TiV on SiO2 by ML-r²SCAN (remark: a learned potential made the glass) → work of separation W_sep without relaxation 3.12 J m-2
orthorhombic O8S2TaY (Cmce, #64) by ML-r²SCAN → effective mass (holes) 2.12 m_0
orthorhombic CaSb2SrZn (Cmc21, #36), (110) surface, from the bulk band edges by ML-HSE → ionization energy 3.32 eV
trigonal C6Ca3P2 (P-3m1, #164) by ML-r²SCAN → shear modulus G 60 GPa
bcc W, dilute Zn impurity by ML-r²SCAN → impurity solution energy relative to its pure element 1.23 eV
ScPt(110) on an InGaN2(010) [wurtzite (10-10)] substrate by ML-r²SCAN+rVV10 (remark: this method failed a lab check) → interface separation energy 2.63 J m-2
monoclinic Ag8Al3La3 (C2/m, #12), (001) surface by ML-r²SCAN → surface energy σ 1.01 J m-2
amorphous Rh66Al34 oxide by an ML model of a learned potential → density 4.08 g/cm3